Learned estimates of DFT results for real and hypothetical materials.

crystal, symmetry, case, method, remark, result
Rh2ZnPtO6, P21/c, (001) surface, "ML-BEEF-vdW, on RPBE's structures", -, E_ads(O) from BEEF-vdW 1.86 eV
monoclinic ZnV2O6(001)/tetragonal MgF2(110) heterointerface, -, -, ML-r²SCAN+rVV10 with HSE06 band edges, -, valence-band edge of ZnV2O6 above that of MgF2 3.04 eV
D88 Ti5Si3(10-10) on a cubic TaN(100) substrate, -, -, ML-r²SCAN+rVV10, this method failed a lab check, interface separation energy 3.69 J m⁻²
Mn2ScNbO6, R3, -, ML-r²SCAN+U, -, bulk modulus K 170 GPa
sinoite (disilicon dinitride oxide), -, Cl_O defect, ML-HSE06, further charges may be stable, charge-state transition level (0/+1) referenced to the VBM 4.25 eV
Re7B3, P63mc, -, ML-r2SCAN, -, predicted bandgap 0.00 eV
VGeSe, Pa-3, -, ML-r²SCAN+rVV10, -, ΔEf -0.44 eV atom⁻¹
Ca2Bi2O5, P21/m, -, ML-r²SCANh, -, clamped-ion dielectric permittivity ε(∞) 4.13